{"compound": "SrAlSnH", "space_group": "P3m1, no. 156", "method": "ML-DFT-r2SCAN", "me* [m_0]": 0.29}
{"compound": "Li4(LaH4)(NH2)3", "space_group": "I213, no. 199", "method": "ML-DFT-r2SCAN", "me* [m_0]": 1.11}
{"compound": "CaAl2HfO6", "space_group": "I41/a, no. 88", "method": "ML-DFT-r2SCAN", "me* [m_0]": 1.14}
{"compound": "Ca2Nb2Fe10Pb2O21", "space_group": "Cc, no. 9", "method": "ML-r2SCAN+U", "me* [m_0]": 5.4}
{"compound": "rubidium gallium tetrachloride", "space_group": "I-4, no. 82", "method": "ML-r2SCAN+rVV10", "me* [m_0]": 0.57}
{"compound": "NaLiPuCl6", "space_group": "P-31c, no. 163", "method": "ML-r2SCAN+rVV10", "me* [m_0]": 32}
{"compound": "Mn14Zn2CrO19", "space_group": "P1, no. 1", "method": "ML-r2SCAN+U", "me* [m_0]": 0.42}
{"compound": "KVHSe2O7", "space_group": "P21/m, no. 11", "method": "ML-r2SCAN+U", "me* [m_0]": 6.7}
{"compound": "NaZnTaO4", "space_group": "I-4", "method": "ML-DFT-r2SCAN", "me* [m_0]": 0.55}
{"compound": "Cd2BeTe3", "space_group": "P-3m1, no. 164", "method": "ML-r2SCAN+rVV10", "me* [m_0]": 0.273}
{"compound": "Sr3Ca4Nb8O27", "space_group": "P-4m2, no. 115", "method": "ML-DFT-r2SCAN", "me* [m_0]": 0.57}
{"compound": "RbZrF6", "space_group": "Pnma, no. 62", "method": "ML-r2SCAN+U", "me* [m_0]": 23.1}
{"compound": "Rb2VSe3", "space_group": "C2/m, no. 12", "method": "ML-r2SCAN+rVV10", "me* [m_0]": 4.1}
{"compound": "C13H8F2N4Se", "space_group": "C2/c", "method": "ML-r2SCAN+rVV10", "me* [m_0]": 5.7}
{"compound": "MgUAu2F12", "space_group": "Pmc21, no. 26", "method": "ML-DFT-r2SCAN", "me* [m_0]": 13.4}
{"compound": "NbZn8N2O6F3", "space_group": "Cmcm, no. 63", "method": "ML-DFT-r2SCAN", "me* [m_0]": 0.37}
{"compound": "C5H11IN2OS", "space_group": "P-1, no. 2", "method": "ML-r2SCAN+rVV10", "me* [m_0]": 5.2}
{"compound": "Ba7S10", "space_group": "R32", "method": "ML-r2SCAN+rVV10", "me* [m_0]": 1.11}
{"compound": "AlPH4Cl4", "space_group": "Pnma, no. 62", "method": "ML-r2SCAN+rVV10", "me* [m_0]": 0.94}
{"compound": "AgCrHfO4", "space_group": "Imma, no. 74", "method": "ML-DFT-r2SCAN", "me* [m_0]": 0.62}
{"compound": "AcCrUO6", "space_group": "P-31c", "method": "ML-r2SCAN+U", "me* [m_0]": 25.7}
{"compound": "La6WO12", "space_group": "R-3, no. 148", "method": "ML-DFT-r2SCAN", "me* [m_0]": 8.1}
{"compound": "RbBe2I5", "space_group": "P31m, no. 157", "method": "ML-HSE06 with spin-orbit coupling where it matters, over all directions", "me* [m_0]": 0.65}
{"compound": "Cd2Sb3PSe4S4", "space_group": "Pnma, no. 62", "method": "ML-DFT-r2SCAN", "me* [m_0]": 0.55}
{"compound": "Cu2W2O7", "space_group": "P-1, no. 2", "method": "ML-r2SCAN, without spin-orbit coupling, over all directions", "me* [m_0]": 2.61}
{"compound": "Cs3Mg2Br5F2", "space_group": "I4/mmm, no. 139", "method": "ML-r2SCAN+rVV10", "me* [m_0]": 0.38}
{"compound": "Zr7O11N2", "space_group": "P1, no. 1", "method": "ML-r2SCAN+rVV10", "me* [m_0]": 3.3}
{"compound": "TlZn2CrS2Cl10", "space_group": "P1, no. 1", "method": "ML-r2SCAN+U", "me* [m_0]": 15.8}
{"compound": "Sr3Zr2TiO9", "space_group": "Cm, no. 8", "method": "ML-DFT-r2SCAN", "me* [m_0]": 0.98}
{"compound": "Y3MnBi2O9", "space_group": "Pnma, no. 62", "method": "ML-DFT-r2SCAN", "me* [m_0]": 4.0}
{"compound": "InSbO3", "space_group": "R3m", "method": "ML-DFT-r2SCAN", "me* [m_0]": 0.56}
{"compound": "PtBe5", "space_group": "F-43m", "method": "ML-DFT-r2SCAN", "me* [m_0]": 0.51}